Formula	Symmetry	Functional	Highest polar longitudinal frequency [cm-1]
NaYSiS4	P21	ML-r2SCAN and r2SCAN+rVV10	609